Estimated by a model fitted to DFT

When B(01-12) [R-3m] deposited on BN(100) [F-43m] is calculated with ML-r²SCAN+rVV10, the work of separation is 3.72 J/m². When TiO(001) [C2/m] deposited on Cr(100) [Im-3m] is calculated with ML-r²SCAN+rVV10, the work of separation is 2.19 J/m². We ran ML-r²SCAN+rVV10 on Pbcn W2C(101) on P42/mnm Ti2N(110) and found that its work of separation is 6.46 J/m². We ran ML-r²SCAN+rVV10 on Fe(110) on ZrSi(111) (FeB structure) (remark: this method has passed no lab check, and failed one on pairs that react) and found that its work of separation is 3.67 J/m².